# Machine-learning estimates for known or invented materials

Crystal & Functional & Remark & Density [g/cm³] \\
\hline
amorphous Si54Ca46 oxynitride with 40% N & ML-r2SCAN+rVV10 & a learned potential made the glass & 2.91 \\
amorphous Hf71W14La15 oxide & ML-r2SCAN+rVV10 & a learned potential made the glass & 8.31 \\
non-crystalline SnO$_{2}$–P$_{2}$O$_{5}$–ZnO (67.5 mol% SnO$_{2}$, 27.4 mol% P$_{2}$O$_{5}$, 5.1 mol% ZnO) & ML-r2SCAN+rVV10 & a learned potential made the glass & 4.59 \\
non-crystalline HfO$_{2}$–GeO$_{2}$–ZrO$_{2}$ (65 mol% HfO$_{2}$, 18 mol% GeO$_{2}$, 17 mol% ZrO$_{2}$) & ML-r2SCAN+rVV10 & a learned potential made the glass & 7.88 \\
amorphous Ti44Ge2Se54 & ML-r2SCAN+rVV10 & a learned potential made the glass & 4.65 \\
non-crystalline In$_{34}$Ge$_{6}$Te$_{9}$Se$_{51}$ (at.%) & ML-r2SCAN+rVV10 & a learned potential made the glass & 5.49 \\
non-crystalline SiO$_{2}$–BaO–Al$_{2}$O$_{3}$–ZrO$_{2}$ (36.2 mol% SiO$_{2}$, 26 mol% BaO, 13 mol% Al$_{2}$O$_{3}$, 24.9 mol% ZrO$_{2}$) & ML-r2SCAN+rVV10 & a learned potential made the glass & 3.97 \\
non-crystalline SiO$_{2}$–MgO–La$_{2}$O$_{3}$ (58.8 mol% SiO$_{2}$, 28.2 mol% MgO, 13 mol% La$_{2}$O$_{3}$) & ML-r2SCAN+rVV10 & a learned potential made the glass & 3.72 \\
non-crystalline Ta$_{2}$O$_{5}$–GeO$_{2}$–ZrO$_{2}$–WO$_{3}$ (44.9 mol% Ta$_{2}$O$_{5}$, 23.2 mol% GeO$_{2}$, 21.7 mol% ZrO$_{2}$, 10.1 mol% WO$_{3}$) & ML-r2SCAN+rVV10 & a learned potential made the glass & 6.58 \\
a-W$_{61}$Ni$_{12}$Si$_{11}$P$_{16}$ (at.%) & ML-r²SCAN & a learned potential made the glass & 14.60 \\
amorphous Si62B38 oxynitride with 15% N & ML-r2SCAN+rVV10 & a learned potential made the glass & 2.16 \\
non-crystalline Sn$_{60}$As$_{40}$ & ML-r2SCAN+rVV10 & a learned potential made the glass & 6.12 \\
non-crystalline TiO$_{2}$–HfO$_{2}$–Y$_{2}$O$_{3}$ (65.3 mol% TiO$_{2}$, 29.5 mol% HfO$_{2}$, 5.3 mol% Y$_{2}$O$_{3}$) & ML-r2SCAN+rVV10 & a learned potential made the glass & 5.75 \\
non-crystalline Li$_{2}$O–WO$_{3}$–MgO (29.9 mol% Li$_{2}$O, 36.4 mol% WO$_{3}$, 33.8 mol% MgO) & ML-r2SCAN+rVV10 & a learned potential made the glass & 4.70 \\
non-crystalline Al$_{0.42}$Y$_{0.32}$B$_{0.14}$Si$_{0.12}$O$_{0.91}$N$_{0.43}$ & ML-r2SCAN+rVV10 & a learned potential made the glass & 3.75 \\
a-Ti$_{60}$W$_{6}$B$_{34}$ (at.%) & ML-r²SCAN & a learned potential made the glass & 5.53 \\
amorphous Si47B23Zr21Sb9 oxide & ML-r2SCAN+rVV10 & a learned potential made the glass & 3.09 \\
amorphous Mg41B28Na21Zr10 oxide & ML-r2SCAN+rVV10 & a learned potential made the glass & 2.95 \\
a-Fe$_{85}$Ni$_{11}$B$_{4}$ (at.%) & ML-r²SCAN & a learned potential made the glass & 7.70 \\
non-crystalline Ga$_{2}$O$_{3}$–TiO$_{2}$–HfO$_{2}$ (26.6 mol% Ga$_{2}$O$_{3}$, 41.8 mol% TiO$_{2}$, 31.6 mol% HfO$_{2}$) & ML-r2SCAN+rVV10 & a learned potential made the glass & 5.97 \\
non-crystalline Al$_{2}$O$_{3}$–MgO–HfO$_{2}$ (32.5 mol% Al$_{2}$O$_{3}$, 34.4 mol% MgO, 33.1 mol% HfO$_{2}$) & ML-r2SCAN+rVV10 & a learned potential made the glass & 5.16 \\
non-crystalline La$_{2}$O$_{3}$–Al$_{2}$O$_{3}$–Ta$_{2}$O$_{5}$ (43 mol% La$_{2}$O$_{3}$, 35 mol% Al$_{2}$O$_{3}$, 22 mol% Ta$_{2}$O$_{5}$) & ML-r2SCAN+rVV10 & a learned potential made the glass & 5.96 \\
non-crystalline In$_{11}$Sb$_{7}$Te$_{63}$Se$_{19}$ (at.%) & ML-r2SCAN+rVV10 & a learned potential made the glass & 5.67 \\
amorphous Y63Ti22Al15 oxide & ML-r2SCAN+rVV10 & a learned potential made the glass & 4.70 \\
non-crystalline As$_{15}$Te$_{32}$Se$_{53}$ (at.%) & ML-r2SCAN+rVV10 & a learned potential made the glass & 4.90 \\
non-crystalline TeO$_{2}$–Ta$_{2}$O$_{5}$–TiO$_{2}$ (72.2 mol% TeO$_{2}$, 11.1 mol% Ta$_{2}$O$_{5}$, 16.7 mol% TiO$_{2}$) & ML-r2SCAN+rVV10 & a learned potential made the glass & 5.78 \\
non-crystalline Ag$_{13}$Te$_{18}$Se$_{69}$ (at.%) & ML-r2SCAN+rVV10 & a learned potential made the glass & 5.35 \\
amorphous Ti53Si47 oxide & ML-r2SCAN+rVV10 & a learned potential made the glass & 2.93 \\
amorphous B52Sb23S25 & ML-r2SCAN+rVV10 & a learned potential made the glass & 4.16 \\
non-crystalline Si$_{0.55}$La$_{0.45}$O$_{1.5}$N$_{0.19}$ & ML-r2SCAN+rVV10 & a learned potential made the glass & 4.56 \\
non-crystalline Na$_{9}$Si$_{66}$Te$_{25}$ (at.%) & ML-r2SCAN+rVV10 & a learned potential made the glass & 3.67 \\
amorphous Si67Ca33 oxynitride with 37% N & ML-r2SCAN+rVV10 & a learned potential made the glass & 2.83 \\